Approximate values from a learned model for known or invented materials:

Task: estimate the ML-DFT-r2SCAN result for CsAcV2O7 (P4/mmm).
Answer: K_0 49.7 GPa

Task: estimate the ML-DFT-r2SCAN result for Li2NbO2N (C2/c).
Answer: effective mass of electrons 0.78 m0

Q: What does an ML model of a learned potential give for amorphous Ge14Se71Si15?
A: The specific mass is 3.46 g cm⁻³.

Task: estimate the ML-r2SCAN+rVV10 result for CdSb2F8 (C2/m).
Answer: formation enthalpy -2.48 eV/atom

Q: What does ML-DFT-r2SCAN give for Nd3InO6 (Cmc21)?
A: The mean κ_lat at 300 K with no phonon–isotope scattering (r2SCAN phonon BTE) is 4.1 W/(m·K).

Q: What does ML-DFT-r2SCAN give for magnesium cadmium zinc oxide (MgCdZnO3) (Pna21)?
A: The formation enthalpy is -1.90 eV/atom.

Task: estimate the ML model of the study of adsorption in HSE06+D4 (starting from r2SCAN's structures) result for a (130) slab of vanadium boride (VB) (Cmcm).
Answer: energy of adsorption of oxygen from D4-corrected HSE06 -2.10 eV

Task: estimate the ML-RPBE result for the (001) surface of ZrTl7Cu14SiSn14Te (I4/mmm).
Answer: E_ad of O using RPBE 1.21 eV

Task: estimate the ML-DFT-HSE06 result for C6H12N4O6 (Pnna).
Answer: ε_∞ 2.51

Task: estimate the ML-DFT-r2SCAN result for Ca5PbO6 (C2/m).
Answer: estimated band gap 3.33 eV

Q: What does ML-DFT-HSE06 give for amorphous La61Si39 oxynitride with 13% N (remark: a learned potential made the glass)?
A: The estimated bandgap with tail states is 4.57 eV.

Task: estimate the ML-HSE06 + spin-orbit coupling result for an InAs/InAlSb (In fraction 0.25) heterostructure (substrate: In0.25Al0.75Sb(001)) (remark: this method failed a lab check).
Answer: VBO (InAs relative to In0.25Al0.75Sb) -0.14 eV